ML-r2SCAN meta-GGA gives Al2MoO7Se in P21 a mean lattice thermal conductivity with one isotope of each element at 300 K by the Boltzmann equation in r2SCAN of 4.7 W/(m K).

ML-r2SCAN meta-GGA gives BiCoS in Pbca (temperature: 300) a mean lattice thermal conductivity with one isotope of each element at 300 K by the Boltzmann equation in r2SCAN of 8.7 W/(m K).

ML-r2SCAN meta-GGA predicts that potassium metaaluminate in P63/mmc (at 300 kelvin) has an isotopically pure lattice thermal conductivity of 17.1 W/(m K).

ML-r2SCAN meta-GGA gives InZnPSe in R3m (at 300 kelvin) an isotopically pure lattice thermal conductivity of 14.8 W/(m K).

ML-r2SCAN+rVV10 gives SnAl3CsP4 in R3m (temperature: 300) a mean lattice thermal conductivity with one isotope of each element at 300 K by the Boltzmann equation in r2SCAN of 10.3 W/(m K).

ML-r2SCAN+rVV10 gives AlSbTe in C2/c (temperature: 300) a mean lattice thermal conductivity with one isotope of each element at 300 K by the Boltzmann equation in r2SCAN of 5.1 W/(m K).

ML-r2SCAN+U gives Cu2CoO3 in Pmmn (at 300 K) an isotopically pure lattice thermal conductivity of 14.1 W/(m K).

ML-r2SCAN+rVV10 predicts that Sc2Cd3Ag6Ge3Te15 in P-1 (at 300 K) has an isotopically pure lattice thermal conductivity of 0.46 W/(m K).